Estimates from a network trained on simulations for possibly hypothetical materials

- CdGa4As4S [R3m, no. 160]: ML-DFT-r2SCAN mean lattice thermal conductivity with one isotope of each element at 300 K by the Boltzmann equation in r2SCAN 16.6 W/(m K)
- La3LiSiSe7 [P6_3, no. 173], for T = 300 K: ML-DFT-r2SCAN isotopically pure lattice thermal conductivity 1.73 W/(m K)
- actinium(III) oxide (Ac2O3) [P-3m1, no. 164], for T = 300 K: ML-DFT-r2SCAN isotopically pure lattice thermal conductivity 4.0 W/(m K)
- Zn15Sb6Te4As8P12 [P-1, no. 2], for T = 300 K: ML-r2SCAN+rVV10 isotopically pure lattice thermal conductivity 6.6 W/(m K)
- CaSn4O9 (calcium tin oxide) [P-6c2, no. 188], for T = 300 K: ML-DFT-r2SCAN isotopically pure lattice thermal conductivity 3.6 W/(m K)
- Sr7Mo7O30 (strontium molybdenum oxide) [R-3, no. 148], for T = 300 K: ML-r2SCAN+U isotopically pure lattice thermal conductivity 0.81 W/(m K)
- BaSr3Zn2P4 (barium strontium zinc phosphide) [Aem2, no. 39], for T = 300 K: ML-DFT-r2SCAN isotopically pure lattice thermal conductivity 2.08 W/(m K)
- MgZn5O6 (magnesium zinc oxide) [P3m1, no. 156], temperature: 300: ML-r2SCAN+rVV10 mean lattice thermal conductivity with one isotope of each element at 300 K by the Boltzmann equation in r2SCAN 33 W/(m K)